Read every value below as a machine-learned estimate of what the stated method would give, not as a calculation or measurement. Some random noise has been added.

Question: For Al3Sc(111)/Sn-ended Zr2SnC(0001) (211 MAX structure) with 8.6 atoms of P per square nanometre between film and substrate (remark: not checked against measurements), what is the relaxed work of adhesion in surrogate r2SCAN? Answer: 0.6 J/m2.
If you need the interface segregation energy (lowest-energy interface site minus semiconductor bulk site) for one Be atom in place of a host Si atom at the interface of Ni2Ge on Si(110) (remark: an idealized interface), surrogate r2SCAN gives about -1.75 eV.
Method: surrogate r2SCAN; property: relaxed separation energy per unit area; structure: the Cd(0001)/lithium niobate-type LiNbO3(11-20) stack with Al at a coverage of 1 ML between the layers (remark: not checked against measurements); value: 0.8 J/m².
What does surrogate HSE06 give for the binding energy (cost of moving the two defects far apart, all species neutral) of the 1NN complex of an interstitial vanadium atom with an extra Mn atom between lattice sites in SiGe? 1.56 eV.
For N at a site normally held by Si at the plane of contact between BaGe and Si(001) (remark: an idealized interface), the interfacial segregation energy expected from surrogate r2SCAN is -1.73 eV.
For Sb(0001)/calcium hexaboride-type YB6(111) with H at a coverage of 2.29 ML between film and substrate (remark: this method has passed no lab check, and failed one on pairs that react), surrogate r2SCAN+rVV10 gives the separation energy per unit area (after relaxation, impurity kept on the side that minimizes the energy) as 0.4 J/m².
We consider the first-neighbour pair formed by substitutional Au on the Al site and As occupying one O site in θ-Al2O3, for which the surrogate HSE06 pair dissociation energy (energy needed to split the neutral pair into isolated neutral defects) is 2.48 eV.
For a vacancy decorated with one Te and one Be on adjacent substitutional sites in Ge (Fd-3m) (remark: all defects neutral), the surrogate HSE06 total cluster binding energy is 3.1 eV.
For a single Sc interstitial at the interface of amorphous HfO2 on Si(001) (remark: an idealized interface; a learned potential made the glass), the surrogate r2SCAN segregation energy is -4.0 eV.
According to surrogate HSE06, the association energy (energy released on pairing, with all species neutral) for the first-neighbour pair formed by the Au-on-Si substitution and interstitial S in SiO2 equals about 3.6 eV.
This section concerns a pair of adjacent defects in HfO2 (Pca21) comprising one Se atom in place of a host O atom and La on the Hf sublattice, whose binding energy (separated minus paired, all defects neutral) in surrogate HSE06 is about 0.66 eV.
Within the surrogate r2SCAN approximation, the energy of segregation (dopant at the optimal interface site minus dopant in the semiconductor) for the Rh2Sn (relaxed from COD 1522864)/Si(111) interface with Ge on a host lattice site (remark: an idealized interface) takes the value about -0.1 eV.
Based on surrogate r2SCAN+rVV10, the relaxed work of adhesion for Re(0001)/TiC(110) (rock salt structure) with 12.9 atoms of Mg per square nanometre between film and substrate (remark: this method has passed no lab check, and failed one on pairs that react) is estimated at 2.6 J/m².
With exchange and correlation described by surrogate r2SCAN, the segregation energy (best interface site versus semiconductor bulk, negative values favour pile-up) for WGe2 (MoSi2 type) on Si(001) with the Pt interstitial at the interface (remark: an idealized interface) is -1.8 eV.
